K2Ba3Ag4O6 (P-3m1) | ML-r2SCAN+rVV10 and r2SCAN | Eb (electron polaron) 101 meV
HfMoWS4O4 (Pnma) | ML-r2SCAN | Eb (electron polaron) 78 meV
Cs2MgGeTe4 (Fddd) | ML-r2SCAN+rVV10 and r2SCAN | Eb (electron polaron) 27 meV
LiSmS2 (R-3m) | ML-r2SCAN | Eb (electron polaron) 76 meV
BeGa2Te2 (I4_1/amd) | ML-r2SCAN | Eb (electron polaron) 5 meV
C11H14OS (P-1) | ML-r2SCAN | Eb (electron polaron) 112 meV
Ba2CaZr2O7 (I4/mmm) | ML-r2SCAN | Eb (electron polaron) 188 meV
Sr3HgHf4O12 (Pm) | ML-r2SCAN | Eb (electron polaron) 156 meV
Ca8NbSbN6 (P2_1/c) | ML-r2SCAN | Eb (electron polaron) 67 meV
CoSbO4 (C2/m) | ML-r2SCAN+U | Eb (electron polaron) 126 meV
BaSeOTe (P-1) | ML-r2SCAN+rVV10 and r2SCAN | Eb (electron polaron) 40 meV
Rb2TiTeO6 (Fm-3m) | ML-r2SCAN | Eb (electron polaron) 150 meV